# Values estimated by a neural network for materials that may not exist (not calculations)

ML-DFT-r2SCAN predicts that trigonal lanthanum trihydride (LaH₃) in P3̄c1, No. 165 has a Young's modulus of elasticity of 107 GPa.
ML-DFT-r2SCAN predicts that hexagonal Mg₃PtGa₃Si₂ in P6̄2m, No. 189 has a Young's modulus of elasticity of 115 GPa.
ML-r²SCAN+rVV10 predicts that tetragonal Ba₄BiP₂ in I4̄2d, No. 122 has a Young's modulus of elasticity of 35 GPa.
ML-DFT-r2SCAN gives orthorhombic La₂MgCo₂ in Immm, No. 71 a Young's modulus of elasticity of 48 GPa.
ML-DFT-r2SCAN gives hexagonal Ta₁₆N₂₁ in P6̄2m, No. 189 a Young's modulus of elasticity of 431 GPa.
ML-r²SCAN+rVV10 predicts that Cs3Ca2NpS6 in C2/m has a Young's modulus of elasticity of 54 GPa.
ML-DFT-r2SCAN gives tetragonal Ta₄Ru₅Al in P4/mmm, No. 123 a Young's modulus of elasticity of 232 GPa.
ML-r²SCAN+rVV10 gives ZrI2 in P63/mmc a Young's modulus of elasticity of 47 GPa.